Surrogate-model predictions for possibly hypothetical materials

| crystal | symmetry | system | functional | remark | result |
|---|---|---|---|---|---|
| MoO3(100) [Pnma]/BaF2(110) [Fm-3m] stack | - | - | ML-r2SCAN+rVV10 | this method failed a lab check | work of separation (WoS) 0.21 J/m² |
| orthorhombic V7Ge3 | Pnma | - | ML-r2SCAN | - | estimated bandgap 0.00 eV |
| monoclinic Sr2Lu2O5 | P2/c | - | ML-r2SCANh | without LO-TO splitting | maximum zone-center phonon frequency (no LO-TO splitting) 626 cm-1 |
| orthorhombic In3As2P | Cmc2_1 | - | ML-r2SCAN+rVV10 | - | G 29.3 GPa |
| HfTi2Ru3 | P4/mmm | (210) surface | ML-RPBE | - | OH adsorption energy using the revised PBE functional of Hammer, Hansen and Nørskov -1.60 eV |
| monoclinic Cu3Mn2Ge4O14 | C2 | - | ML-r2SCAN+U | - | bulk elastic modulus 131 GPa |
| IrTe2–ZrSe2 monolayer interface | - | - | ML-r2SCAN+rVV10 with HSE06 band edges | this method failed a lab check | Schottky barrier to the conduction band 0.26 eV |
| a-SiO2/a-HfO2 interface with Al–Mo oxide interlayer (cation ratio 50:50) | - | - | ML-r2SCAN | a learned potential made the glass; this method failed a lab check; the HfO2 is largely crystalline | gate threshold voltage shift 0.028 V |
| orthorhombic MgCd3Te4 | Amm2 | P substitutional on Mg (PMg) | ML-HSE06 | further charges may be stable | charge-state transition level (1+/0) referenced to the VBM 1.28 eV |
| orthorhombic Nd2PbSi4 | Immm | - | ML-r2SCAN | 4f levels left out | estimated bandgap 0.00 eV |
| orthorhombic La5YAg6 | Cmmm | - | ML-PBEsol | - | ΔE_f -0.25 eV per atom |
| Im-3m W(110) on Pm-3m ScF3(100), fit 3 | - | - | ML-r2SCAN+rVV10 | this method failed a lab check | work of separation (WoS) 0.84 J/m² |